ML-HSE06 predicts that an Al_Ge center in SnGeS3 (space group No. 14) (remark: further charges may be stable) has a (0/1-) CTL above the VBM of 0.1 eV.
ML-r2SCAN with HSE06 band edges predicts that beryllium telluride (110) contacted by titanium phosphide (remark: this method failed a lab check) has an n-type Schottky barrier height of 1.7 eV.
ML-r2SCAN+rVV10 predicts that a-Al0.49Si0.43B0.08O1.71 (remark: a learned potential made the glass) has an E-modulus of 88 GPa.
ML-r²SCAN predicts that Ni with P in solid solution (400 K) has a free energy change per solute atom on segregation from the bulk to grain boundaries of -1.1 eV.
ML-r²SCAN gives OsTa/a-HfO2 (remark: a learned potential made the glass) a work of separation W_sep without relaxation of 3.4 J/m^2.
ML-r²SCAN gives CaIn2S5 (space group No. 122) a heat of formation of -1.0 eV per atom.
ML-r2SCAN+rVV10 predicts that amorphous Ta86Sc14 oxide (remark: a learned potential made the glass) has a ΔEf of -3.1 eV per atom.
ML-r²SCAN predicts that YMoP3 (space group No. 136) (remark: without LO-TO splitting) has a top zone-centre optical mode of 416 cm-1.